{"formula": "Tl(0001)/Y2O3(110) interface", "xc": "ML-r2SCAN+rVV10 with HSE06 band edges", "Schottky barrier Φn [eV]": 2.30}
{"formula": "Ni(111)/Cu2O(111) interface", "xc": "ML-r2SCAN+rVV10 with HSE06 band edges", "Schottky barrier Φn [eV]": 0.98}
{"formula": "Pb(001)/CaF2(111) interface", "xc": "ML-r2SCAN+rVV10 with HSE06 band edges", "Schottky barrier Φn [eV]": 3.69}
{"formula": "Ir(111)/ScPO4(100) interface", "xc": "ML-r2SCAN+rVV10 with HSE06 band edges", "Schottky barrier Φn [eV]": 2.65}
{"formula": "Ni(111)/4H-type SiC(10−10) interface", "xc": "ML-r2SCAN+rVV10 with HSE06 band edges", "Schottky barrier Φn [eV]": 1.76}
{"formula": "In(101)/Sr2TiO4(001) interface", "xc": "ML-r2SCAN+rVV10 with HSE06 band edges", "Schottky barrier Φn [eV]": 0.29}
{"formula": "TiN(001)/V2O5(001) interface", "xc": "ML-r2SCAN+rVV10 with HSE06 band edges", "Schottky barrier Φn [eV]": 0.44}
{"formula": "NiAl(110)/BaO-terminated BaSnO3(001) interface", "xc": "ML-r2SCAN+rVV10 with HSE06 band edges", "Schottky barrier Φn [eV]": -0.52}
{"formula": "Os(0001)/LiF(001) interface", "xc": "ML-r2SCAN+rVV10 with HSE06 band edges", "Schottky barrier Φn [eV]": 6.63}
{"formula": "Cr(110) on Sr-ended SrHfO3(010) (orthorhombic perovskite structure)", "xc": "ML-r2SCAN+rVV10 with HSE06 band edges", "Schottky barrier Φn [eV]": 1.84}
{"formula": "Pb(111)/Si-terminated La2SiO5(010) interface", "xc": "ML-r2SCAN+rVV10 with HSE06 band edges", "Schottky barrier Φn [eV]": 2.20}
{"formula": "CuPd(110)/PbWO4(001) interface", "xc": "ML-r2SCAN+rVV10 with HSE06 band edges", "Schottky barrier Φn [eV]": 1.71}
{"formula": "Sb(0001)/MgTiO3(10−14) interface", "xc": "ML-r2SCAN+rVV10 with HSE06 band edges", "Schottky barrier Φn [eV]": 1.38}
{"formula": "Re(0001)/Sr-terminated SrHfO3(101) interface", "xc": "ML-r2SCAN+rVV10 with HSE06 band edges", "Schottky barrier Φn [eV]": 2.35}
{"formula": "Zn(0001)/tetragonal zirconia-type HfO2(001) interface", "xc": "ML-r2SCAN+rVV10 with HSE06 band edges", "Schottky barrier Φn [eV]": 1.29}
{"formula": "Os(0001)/ZrO2-terminated BaZrO3(001) interface", "xc": "ML-r2SCAN+rVV10 with HSE06 band edges", "Schottky barrier Φn [eV]": 1.96}
{"formula": "Pt(111) on CuAlO2(01−12) (delafossite structure)", "xc": "ML-r2SCAN+rVV10 with HSE06 band edges", "Schottky barrier Φn [eV]": 2.21}
{"formula": "CuAu(101)/TiO2-terminated SrTiO3(001) interface", "xc": "ML-r2SCAN+rVV10 with HSE06 band edges", "Schottky barrier Φn [eV]": 0.42}
{"formula": "CuZn(110) on AlF3(01−12) (rhombohedral trifluoride structure)", "xc": "ML-r2SCAN+rVV10 with HSE06 band edges", "Schottky barrier Φn [eV]": 1.95}
{"formula": "Ag(111)/β-gallia-type Ga2O3(100) interface", "xc": "ML-r2SCAN+rVV10 with HSE06 band edges", "Schottky barrier Φn [eV]": 0.50}
{"formula": "Ni(111)/LaScO3(010) interface", "xc": "ML-r2SCAN+rVV10 with HSE06 band edges", "Schottky barrier Φn [eV]": 3.24}
{"formula": "Sr(111) on BeO(11−20) (wurtzite structure)", "xc": "ML-r2SCAN+rVV10 with HSE06 band edges", "Schottky barrier Φn [eV]": 3.52}
{"formula": "Bi(0001)/MgTiO3(10−14) interface", "xc": "ML-r2SCAN+rVV10 with HSE06 band edges", "Schottky barrier Φn [eV]": 1.21}
{"formula": "Fe(110)/BaO-terminated BaTiO3(001) interface", "xc": "ML-r2SCAN+rVV10 with HSE06 band edges", "Schottky barrier Φn [eV]": 0.25}